Estimated by a model fitted to DFT

| Formula | Functional | Remark | Result |
|---|---|---|---|
| Ir(111) on Mo2N(001) (anti-anatase structure) | estimated r²SCAN+rVV10 | this method has passed no lab check, and failed one on pairs that react | interface separation energy 4.2 J/m² |
| I4/mcm CsN3(100) with a Fm-3m Rh(100) overlayer | estimated r²SCAN+rVV10 | this method failed a lab check: work of separation | work of separation per unit area 0.9 J/m² |
| P-6m2 LiPd(0001) on Fm-3m GdSb(100) | estimated r²SCAN+rVV10 | - | work of separation per unit area 2.3 J/m² |
| P4/mmm K2PtCl4(001) with a Fd-3m Lu2Ti2O7(100) overlayer | estimated r²SCAN+rVV10 | - | work of separation per unit area 0.8 J/m² |
| Cmc21 WP2(010) with a Cmcm Nb2B3(010) overlayer | estimated r²SCAN+rVV10 | - | work of separation per unit area 3.5 J/m² |
| Im-3m Nb(111) on F-43m GaP(111)A | estimated r²SCAN+rVV10 | this method failed a lab check: work of separation | work of separation per unit area 3.7 J/m² |
| Ag(001) coating on TiC(110) | estimated r²SCAN+rVV10 | this method has passed no lab check, and failed one on pairs that react | interface separation energy 2.3 J/m² |
| P63/mcm Nb5N6(10-12) with a P4/mmm CoPt(101) overlayer | estimated r²SCAN+rVV10 | - | work of separation per unit area 2.3 J/m² |
| Immm V3B4(001) on Pm-3m LaSn3(100) | estimated r²SCAN+rVV10 | - | work of separation per unit area 3.3 J/m² |
| R-3c LaCuO3(11-20) with a Pm-3m TmTl(110) overlayer | estimated r²SCAN+rVV10 | - | work of separation per unit area 4.4 J/m² |
| P21/c MoO2(10-1) on I-42d CuBSe2(110) | estimated r²SCAN+rVV10 | this method failed a lab check: work of separation | work of separation per unit area 1.4 J/m² |
| Na(110) coating on MgSiN2(100) | estimated r²SCAN+rVV10 | this method failed its lab check | interface separation energy 1.1 J/m² |